{"compound": "orthorhombic Al₅Ru₃Er", "space_group": "Pnma, No. 62", "method": "ML-r²SCAN", "bandwidth of hyperbolic dispersion [eV]": 0.000}
{"compound": "Sc2PtSi", "space_group": "Imm2", "method": "ML-r²SCAN", "bandwidth of hyperbolic dispersion [eV]": 0.042}
{"compound": "Ba2Zr3Pt2", "space_group": "C2/m", "method": "ML-r²SCAN", "bandwidth of hyperbolic dispersion [eV]": 0.000}
{"compound": "trigonal Bi₆AgZr₁₀", "space_group": "P-31m, No. 162", "method": "ML-r²SCAN", "bandwidth of hyperbolic dispersion [eV]": 0.000}
{"compound": "Si2Ag3Zn4Ga", "space_group": "P-4m2", "method": "ML-r²SCAN", "bandwidth of hyperbolic dispersion [eV]": 0.000}
{"compound": "Ni4Rh2Co3", "space_group": "C2/m", "method": "ML-r²SCAN", "bandwidth of hyperbolic dispersion [eV]": 0.000}
{"compound": "Ti5WC5", "space_group": "C2/m", "method": "ML-r²SCAN", "bandwidth of hyperbolic dispersion [eV]": 0.000}
{"compound": "monoclinic Hf₃Si₃Ni₂Pd", "space_group": "Pc, No. 7", "method": "ML-r²SCAN", "bandwidth of hyperbolic dispersion [eV]": 0.000}